Predictions of a model fitted to DFT for possibly hypothetical materials:

ML-r2SCAN with hybrid band edges gives Nb₂Zr₂O₉ on an In₂AsP substrate (remark: a learned potential made the glass; this method failed a lab check) a conduction band discontinuity (insulator relative to the semiconductor) of 1.88 eV.